Crystal & Symmetry & Functional & Bulk modulus [GPa] \\
\hline
PdP$_2$S$_6$ & C2, no. 5 & ML-r2SCAN+rVV10 & 29.4 \\
Cu$_2$CdGeSe$_2$S$_2$ & P1, no. 1 & ML-r2SCAN meta-GGA & 70 \\
Cd4Te3Se & P-4m2 & ML-r2SCAN meta-GGA & 42.5 \\
CsLa$_3$Sb$_2$Te$_2$ & R$\bar{3}$m, no. 166 & ML-r2SCAN+rVV10 & 39.5 \\
TaCrMg & P31m, no. 157 & ML-r2SCAN meta-GGA & 92 \\
Sc5GeSb2 & Pnma & ML-r2SCAN meta-GGA & 79 \\
BaLa2Al6In3Pd3 & P4mm & ML-r2SCAN meta-GGA & 71 \\
CrGeTeO$_8$ & P2$_1$/c, no. 14 & ML-r2SCAN+rVV10 & 66 \\
Nd$_2$Si$_3$O$_9$ & P6$_3$/mcm, no. 193 & ML-r2SCAN meta-GGA & 126 \\
Ca4Ni3CoPo8O24 & P2 & ML-r2SCAN+U & 78 \\
Zr5Sn3C & P63/mcm & ML-r2SCAN+rVV10 & 125 \\
Hf$_2$Nb$_4$P$_6$Pd$_3$ & R3m, no. 160 & ML-r2SCAN meta-GGA & 169 \\
La$_6$Ir$_2$TeSe$_3$ & C2/m, no. 12 & ML-r2SCAN+rVV10 & 65 \\
La$_3$ScP$_4$ & R$\bar{3}$m, no. 166 & ML-r2SCAN meta-GGA & 80 \\
NiCo$_3$Zn$_4$ & P4/mmm, no. 123 & ML-r2SCAN meta-GGA & 152 \\
Lu4Ga3Bi3Se2S7 & P21/m & ML-r2SCAN meta-GGA & 39.4 \\